Surrogate-model predictions

NiB (111) (Cmcm) on top of GdScO$_3$ (001) (Pnma) was studied in ML-r2SCAN+rVV10 (remark: this method failed a lab check: work of separation), where its work of separation equals 1.62 J m-2.